{"formula": "hexagonal Hf1 O9 Rb2 Si3", "sg": "P6_3/m", "case": "(10-10) surface plane", "xc": "ML-r2SCAN", "surface energy γ [J/m2]": 1.03}
{"formula": "Ca3Cu3Al8", "sg": "C2/m", "case": "(10-1) surface", "xc": "ML-r2SCAN", "DFT-r2SCAN CO adsorption energy [eV]": -1.23}
{"formula": "NbIr deposited on AlGaN2 (0001)", "xc": "ML-r2SCAN", "interfacial energy σ [J/m2]": 1.07}
{"formula": "cubic AlP (110)/marcasite-type CuSe2 (101) stack", "xc": "ML-r2SCAN+rVV10", "remark": "this method failed a lab check", "work of separation [J/m2]": 0.96}
{"formula": "hexagonal InGaO3 (0001)/tetragonal SnO2 (110) stack, lattice match 4", "xc": "ML-r2SCAN+rVV10 with HSE06 band edges", "ΔEv (InGaO3 relative to SnO2) [eV]": 0.22}
{"formula": "solid solution of fluorine in platinum at a temperature of 700 K", "xc": "ML-r2SCAN", "grain-boundary segregation free energy ΔG_seg [eV]": -0.61}
{"formula": "orthorhombic Ni1 Se3 U1", "sg": "Pnma", "xc": "ML-PBEsol + spin-orbit coupling", "room-temperature resistivity [micro-ohm cm]": 154}
{"formula": "tetragonal Fe1 O4 Rh2", "sg": "I4_1/amd", "xc": "ML-HSE06", "clamped-ion dielectric permittivity ε(∞)": 6.37}